Surrogate-model predictions

At the ML-estimated r2SCAN+rVV10 level, Cu3Al(021) on top of SiO2(101) (P4_12_12) (remark: this method failed a lab check: work of separation) shows a work of separation of 2.09 J/m².

According to ML-estimated r2SCAN+rVV10, tetragonal YSi2(101) on top of PrMg(110) has a work of separation of 2.19 J/m².

At the ML-estimated r2SCAN+rVV10 level, AgMg(110) on Mo-ended Mo2B(001) (CuAl2 structure) (remark: this method has passed no lab check, and failed one on pairs that react) shows a work of separation of 3 J/m².

At the ML-estimated r2SCAN+rVV10 level, CoAl(110)/N-terminated ε-TaN-structured TaN(11−21) (remark: this method has passed no lab check, and failed one on pairs that react) shows a work of separation of 3.04 J/m².